# Approximate values from a learned model (not calculations)

| crystal | functional | remark | work of separation [J/m²] |
|---|---|---|---|
| HfB2(10-11) [P6/mmm]/CuGaS2(101) [I-42d] | ML-r2SCAN+rVV10 | this method failed a lab check | 1.70 |
| ScAlN2(010) [Pmc2_1] [wurtzite (10-10)]/Tl2O(0001) [R-3m] | ML-r2SCAN+rVV10 | this method failed a lab check | 0.62 |
| Bi12GeO20(110) [I23]/MgO(100) [Fm-3m], lattice match 2 | ML-r2SCAN+rVV10 | this method failed a lab check | 0.64 |
| Im-3m Ta(111) on R-3m CdCN2(01-12) | ML-r2SCAN+rVV10 | this method failed a lab check | 2.42 |
| Pm-3m BaZrO3(100) on P-4m2 CdZnTe2(001) [zincblende (100)] | ML-r2SCAN+rVV10 | this method failed a lab check | 0.87 |
| Ca(100) [Fm-3m]/HgCdTe2(100) [P-4m2] [zincblende (110)] | ML-r2SCAN+rVV10 | this method failed a lab check | 1.92 |
| Ti(0001) [P6_3/mmc]/ZrGeO4(001) [I4_1/a] | ML-r2SCAN+rVV10 | this method failed a lab check | 4.05 |
| MoP(10-11) [P-6m2]/In2Ge2O7(110) [C2/m] | ML-r2SCAN+rVV10 | this method failed a lab check | 1.77 |
| Ni3S2(01-12) [R32]/Ti2AlC(0001) [P6_3/mmc] | ML-r2SCAN+rVV10 | this method failed a lab check | 4.36 |
| IrGe(011) [Pnma]/NbSe3(10-1) [P2_1/m] | ML-r2SCAN+rVV10 | this method failed a lab check | 0.77 |
| LiOH(001) [P4/nmm]/NdOBr(001) [P4/nmm] | ML-r2SCAN+rVV10 | this method failed a lab check | 0.18 |
| Mg2NF(101) [I4_1/amd]/Ge2Sb2Te5(0001) [P-3m1], lattice match 2 | ML-r2SCAN+rVV10 | this method failed a lab check | 0.35 |
| HfO2(110) [Fm-3m]/HfO2(110) [Pca2_1], lattice match 2 | ML-r2SCAN+rVV10 | this method failed a lab check | 3.85 |
| P4/nmm TaMoN(001) on P4/mbm Mo3B2(100) | ML-r2SCAN+rVV10 | this method failed a lab check | 3.56 |
| Ti2InN(0001) [P6_3/mmc]/CsPbBr3(010) [Pnma] | ML-r2SCAN+rVV10 | this method failed a lab check | 2.01 |
| Mg(10-10) [P6_3/mmc]/Y2SiO5(20-1) [C2/c] | ML-r2SCAN+rVV10 | this method failed a lab check | 0.95 |